compound; space group; case; theory; result
Co4Sn3Ge3Se6; R-3; temperature: 300; ML-r2SCAN; κL (avg., isotopically pure, 300 K, r2SCAN-BTE) 4.0 W m-1 K-1
Na2Se2O5; P2_1/m, #11; calculated at 300 K; ML-r2SCAN; isotopically pure lattice thermal conductivity 1.45 W m-1 K-1